Values estimated by a neural network (not calculations):

[ML-r2SCAN+rVV10] amorphous Co22In78 (remark: a learned potential made the glass): formation energy per atom (E_form) = 0.2 eV per atom
[ML-r2SCAN+rVV10] amorphous BaLaOx (Ba:La = 65:35) (remark: a learned potential made the glass): formation energy per atom (E_form) = -3.1 eV per atom